Machine-learning estimates for real and hypothetical materials:

Q: What does ML-r²SCAN give for As₁₂InRuSb₂Si in P1̄?
A: The site magnetic moment (max.) is 0.26 μ_B.

Q: What does ML-r²SCAN give for Mg₂Ni₃Sc₃ in P6₃/mcm?
A: The volume-specific absorption cross-section σ_abs/V of a small sphere in H₂O (700–1350 nm) is 5.1 μm²/μm³.